# Machine-learning estimates for real and hypothetical materials (not first-principles results)

With ML-r2SCAN+rVV10, we obtain for Rb<sub>2</sub>NaAlAs<sub>2</sub> (rubidium sodium aluminum arsenide) (Ibam, orthorhombic) a universal anisotropy index A^U of 0.8.